Approximate values from a learned model for materials that may not exist

When monolayer Sb2Te3 on Pd(110) is calculated with ML-r2SCAN+rVV10 with HSE06 band edges (remark: this method failed a lab check), the n-SBH is 0.1 eV. When In (101)/BiOCl monolayer is calculated with ML-r2SCAN+rVV10 with HSE06 band edges (remark: this method failed a lab check), the n-SBH is -0.3 eV. We ran ML-r2SCAN+rVV10 with HSE06 band edges on NiTe2/MoSSe monolayer (S side down) (remark: this method failed a lab check) and found that its n-SBH is 0.4 eV. When Pt (110)/antimonene monolayer is calculated with ML-r2SCAN+rVV10 with HSE06 band edges (remark: this method failed a lab check), the n-SBH is 1.0 eV. When Bi (0001)/SnS2 monolayer is calculated with ML-r2SCAN+rVV10 with HSE06 band edges (remark: this method failed a lab check), the n-SBH is 0.2 eV. When ZrSiS/h-BN monolayer is calculated with ML-r2SCAN+rVV10 with HSE06 band edges (remark: this method failed a lab check), the n-SBH is 3.7 eV. When monolayer WSe2 on Sb(0001) is calculated with ML-r2SCAN+rVV10 with HSE06 band edges (remark: this method failed a lab check), the n-SBH is 0.6 eV. We ran ML-r2SCAN+rVV10 with HSE06 band edges on RhTe2/ZrSe3 monolayer (remark: this method failed a lab check) and found that its n-SBH is 0.5 eV.